compound, symmetry, case, method, remark, defect formation energy at the valence band maximum (q = +1) [eV]
Te2O3F2, P-1, "H_{i} center, at the chemical potential limit most favorable to the defect", ML-r2SCAN+rVV10 with HSE06 band edges, further charges may be stable, -1.8